Machine-learning estimates for real and hypothetical materials:

formula  space group  case  functional  result
tetragonal Ga2Co3  P4/mmm, No. 123  (110) surface plane  ML-DFT-r2SCAN  adsorption energy of F by r2SCAN -0.44 eV
orthorhombic Ti4CAs2  Pbam, No. 55  (041) surface plane  ML-DFT-r2SCAN  work function 3.89 eV